Surrogate-model predictions for possibly hypothetical materials (not first-principles results).

Formula; Symmetry; System; Theory; Remark; Result
CaMnV4O12; P1; -; ML-r2SCAN+U; -; distance to the next conduction band of its spin 0.04 eV
Zr2InTe3; P-3m1; -; ML-r2SCAN+rVV10; -; interband ε2 (0.5 eV) 27.5
CdGaSbSe; R3m; Mn on Ga's site; ML-r2SCAN+rVV10 with HSE06 band edges; further charges may be stable; transition level below conduction band (0/-1) 0.86 eV
CsRu(CH3)6(ClO4)2Cl2; R-3; -; ML-r2SCAN+rVV10; -; gap slope with pressure -12 meV/GPa